| Crystal | Symmetry | System | Theory | Remark | Result |
|---|---|---|---|---|---|
| Bi(01$\bar{1}$2)/1L-MoTe$_{2}$ junction | - | - | ML-r2SCAN+rVV10 with HSE06 band edges | this method failed a lab check | φ$_{Bn}$ 0.51 eV |
| amorphous Ga–Sn–Te–S (27 at.% Ga, 26 at.% Sn, 23 at.% Te and 24 at.% S) | - | - | ML-r2SCAN with HSE06's shift | a learned potential made the glass; this method failed a lab check | estimated optical band gap (Tauc) 0.74 eV |
| amorphous Ag–Se (28 at.% Ag and 72 at.% Se) | - | - | ML-r2SCAN+rVV10 | a learned potential made the glass | volumetric mass density 5.86 g cm⁻³ |
| Pm-3m SrZrO3(110) on P3121 GeO2(10-11), fit 2 | - | - | ML-r2SCAN+rVV10 with HSE06 band edges | - | valence band offset E$_{v}$(film) − E$_{v}$(substrate) 1.77 eV |
| K₄La₃US₇O | P312, trigonal | temperature: 300 | ML-r2SCAN+rVV10 | - | isotropic average of the lattice thermal conductivity tensor at 300 K without isotopic disorder (phonon Boltzmann equation, r2SCAN meta-GGA) 2.38 W/(m K) |
| amorphous Si85La9W6 oxide | - | - | ML-r2SCAN+rVV10 | a learned potential made the glass | E 60 GPa |
| K$_{3}$MgBiMoO$_{5}$ | P1 | O vacancy defect, under the most favorable growth conditions for the defect | ML-r2SCAN with HSE06 band edges | further charges may be stable | defect formation energy at mid-gap 1.59 eV |
| amorphous Ga60Ge20Zr20 oxide | - | - | ML-DFT-r2SCAN | a learned potential made the glass | ε(0) 12.6 |